Rough figures, taken from calculations and perturbed at random

| crystal | case | theory | remark | binding energy with the Fermi level at the host's own trapped hole's level [eV] |
|---|---|---|---|---|
| monoclinic HfO2 | Mg occupying one Hf site adjacent to C occupying one O site | approximate HSE06 | the host may rearrange around C_O–Mg_Hf(+4); C_O–Mg_Hf(+4) may not be converged; the host may rearrange around C_O(+6); C_O(+6) may not be converged; the host may rearrange around Mg_Hf(+2) | 1.38 |